These calculated values have been blurred a little, so none is exact

Crystal	Space group	Case	Functional	Remark	Result
zinc-blende InP	F-43m	nearest-neighbour pair of Se at a site normally held by P and one P atom in place of a host In atom	approximate HSE06	-	fixed-charge binding energy (q = +1) 0.84 eV
4H-SiC	-	Cl on C's site next to P on Si's site	approximate HSE06	-	complex binding energy for total charge 0 1.38 eV
HfZrO4	Pc	Ta_Hf substitution beside Al substituting for Zr, an ordered alloy	approximate HSE06	the host may rearrange around Al_Zr–Ta_Hf(+2); the host may rearrange around Al_Zr(+1)	association energy for Al_Zr(+1) + Ta_Hf(+1) → Al_Zr–Ta_Hf(+2) 0.19 eV
α-quartz SiO2	P3221	S_O-K_i complex	approximate HSE06	S_O–K_i(+1) is lower with its parts further apart	binding energy (positive if they attract) (S_O(0) + K_i(+1) → S_O–K_i(+1)) 0.26 eV
cubic GaAs	-	Te-on-As substitution adjacent to Mg substituting for Ga	approximate HSE06	-	binding energy (positive if they attract) (between neutral defects) 2.25 eV
wurtzite AlN	-	nearest-neighbor pair of Li in place of one Al atom and a Ge_Al substitution	approximate HSE06	-	binding energy (attraction positive) for Ge_Al(+1) + Li_Al(-1) → Ge_Al–Li_Al(0) 0.48 eV
monoclinic HfO2	-	F on the O site next to Sc replacing a Hf atom	approximate HSE06	-	binding energy (Fermi level at mid-gap) 0.3 eV
monoclinic ZrO2	-	interstitial H beside Cl on the O site	approximate HSE06	-	pair binding energy at total charge +2 -0.01 eV
rhombohedral LaAlO3	R-3c	strontium replacing a lanthanum atom beside a fluorine atom occupying an oxygen site	approximate HSE06	-	binding energy (positive if they attract) (F_O(+1) + Sr_La(-1) → F_O–Sr_La(0)) 0.18 eV
β-Ga2O3	C2/m	one Zr atom in place of a host Ga atom immediately neighbouring Sn at a site normally held by Ga	approximate HSE06	-	binding energy of the neutral pair 0.17 eV
InGaZnO4	P2/m	Hf on In's site next to W on In's site, an ordered alloy	approximate HSE06	-	binding energy (positive if they attract) (between neutral defects) -0.59 eV
β-Si3N4	-	Al on Si's site next to Hf on Si's site	approximate HSE06	-	binding energy of the complex formed via Al_Si(-1) + Hf_Si(0) → Al_Si–Hf_Si(-1) 0.3 eV